Estimated by a model fitted to DFT

Calculations on Zr at a site normally held by Mg in the first coordination shell of substitutional Ga on the Mg site in MgO in Fm-3m with ML-HSE06 yield an energy released by the reaction Ga_Mg(+1) + Zr_Mg(+1) → Ga_Mg–Zr_Mg(+2) of -0.29 eV.